Estimates for ideal, clean interfaces

We ran ML-predicted r2SCAN+rVV10 on Pm-3m HfRu(110) on Cmc21 Ag2GeS3(110) (remark: this method failed a lab check: work of separation) and found that its work of separation per unit area is 2.78 J m-2. We ran ML-predicted r2SCAN+rVV10 on Rh2P(110) covered by TiIr3(110) and found that its work of separation per unit area is 4.59 J m-2. We ran ML-predicted r2SCAN+rVV10 on SrGeO3(11-1) covered by NbB(111) (remark: this method failed a lab check: work of separation) and found that its work of separation per unit area is 1.44 J m-2. When P6/mmm TaB2(10-12) on Fm-3m TiN(100) is calculated with ML-predicted r2SCAN+rVV10, the work of separation per unit area is 3.25 J m-2. When MgSiN2(100) covered by RbLuS2(10-11) is calculated with ML-predicted r2SCAN+rVV10, the work of separation per unit area is 0.56 J m-2. When ThRh3(100) covered by Nb4N5(100) is calculated with ML-predicted r2SCAN+rVV10, the work of separation per unit area is 3.48 J m-2. When Fm-3m Ag(110) on Fm-3m CaF2(111) is calculated with ML-predicted r2SCAN+rVV10 (remark: this method failed a lab check: work of separation), the work of separation per unit area is 0.43 J m-2. We ran ML-predicted r2SCAN+rVV10 on Pm-3m Fe4N(111) on Pm-3m HfIr3(111) and found that its work of separation per unit area is 5.32 J m-2. When Ti2InN(0001) covered by Ca(111) is calculated with ML-predicted r2SCAN+rVV10, the work of separation per unit area is 2.23 J m-2. When YB6(111) covered by Na(100) is calculated with ML-predicted r2SCAN+rVV10, the work of separation per unit area is 0.79 J m-2. When NaCl(100) covered by TiO2(112) [I4_1/amd] is calculated with ML-predicted r2SCAN+rVV10, the work of separation per unit area is 0.53 J m-2. When SnO2(101) covered by Hf3AlN(001) is calculated with ML-predicted r2SCAN+rVV10 (remark: this method failed a lab check: work of separation), the work of separation per unit area is 4.61 J m-2.